Machine-learning estimates, not calculations

formula	theory	remark	work of separation [J/m²]
Tl(0001)/TiSi2(010) (C49 type) stack	estimated r²SCAN+rVV10	this method has passed no lab check, and failed one on pairs that react	1.32
TaN(10-11) [P-6m2]/cubic Co2MnGa(110) junction	estimated r²SCAN+rVV10	-	4.28
Fm-3m Ir2P(100) on P21/m HfTe3(001)	estimated r²SCAN+rVV10	-	2.11
I-42d AgGaSe2(101) on R-3m KTbS2(0001)	estimated r²SCAN+rVV10	-	0.28